Surrogate-model predictions

ML-predicted r2SCAN+rVV10 gives NaHF₂(112̄0) (R3̄m) covered by YIr₂(110) (Fd3̄m) (remark: this method failed a lab check: work of separation) a work of separation of 1.11 J/m2.
ML-predicted r2SCAN+rVV10 predicts that TiSi(001) (Pnma) covered by HoTe(100) (Fm3̄m) has a work of separation of 1.44 J/m2.